Within ML-DFT-r2SCAN, Gd2SCl4 (space group C2/m) is found to have an E_form of -2.53 eV atom⁻¹. Cd₃O₂Cl₂ (space group P2₁/c, No. 14) was studied in ML-DFT-r2SCAN, where its E_form equals -1.32 eV atom⁻¹. Ni4AlSn3Pb (space group C2221) was studied in ML-DFT-PBEsol, where its E_form equals -0.27 eV atom⁻¹. Within ML-DFT-r2SCAN, Na₃Ti₅O₈ (space group P4̄n2, No. 118) is found to have an E_form of -2.71 eV atom⁻¹. Ba2V4Mo2Cl4O13 (space group P-1) was studied in ML-r²SCAN+U, where its E_form equals -2.44 eV atom⁻¹. K3LiInSn2Bi (space group P212121) was studied in ML-HSEsol, where its E_form equals -0.38 eV atom⁻¹. Within ML-r²SCAN+rVV10, CuTa₄S₈ (space group P1̄, No. 2) is found to have an E_form of -1.13 eV atom⁻¹. Within ML-DFT-r2SCAN, IrNiSb (space group F-43m) is found to have an E_form of -0.07 eV atom⁻¹.